Calculated results with some random noise added

TiO2 (P42/mnm), Pt migration by the interstitial mechanism, rutile, charge +2 by approximate r2SCAN => E_m along [0 0 1] 1.23 eV
α-quartz SiO2 (P3221), S on O's site next to interstitial K by approximate HSE06 (remark: the host may rearrange around S_O–K_i(-1); the host may rearrange around K_i(-1)) => E_b (isolated defects minus complex) for S_O (q = 0) + K_i (q = -1) ⇌ (S_O-K_i) (q = -1) 0.17 eV
SiGe (F-43m), Pt migration by the interstitial mechanism, ordered zinc-blende, charge 0 by approximate r2SCAN => three-dimensional migration energy 0.78 eV
orthorhombic NiSi (No. 62), vacancy-mediated gold diffusion on the nickel sublattice by approximate r2SCAN => E_m along [0 1 0] 2.54 eV
C (Fd-3m), O on C's site next to S on C's site by approximate HSE06 => charge-state transition level (2+/1+) referenced to the VBM 1.19 eV
wurtzite AlN, complex formed by an yttrium atom occupying an aluminum lattice site and a silicon atom occupying an aluminum lattice site (Y_Al–Si_Al) by approximate HSE06 => donor ionization energy (1+/0) -0.15 eV
Y2O3 (Ia-3), Ca migration by the vacancy mechanism, bixbyite, on Y's site, paired with a vacancy of Y, charge -4 by approximate HSE06 (remark: The guest and the vacancy have formal charges of one sign, so they may repel, and be kept together only by the definition) => three-dimensional migration energy 2.66 eV
monoclinic ordered Hf0.5Zr0.5O2 (No. 7), complex formed by a titanium atom occupying a hafnium lattice site and a gallium atom occupying a hafnium lattice site (Ti_Hf–Ga_Hf), ordered alloy structure by approximate HSE06 => E_b (isolated defects minus complex) for Ga_Hf (q = -1) + Ti_Hf (q = 0) ⇌ (Ga_Hf-Ti_Hf) (q = -1) -0.17 eV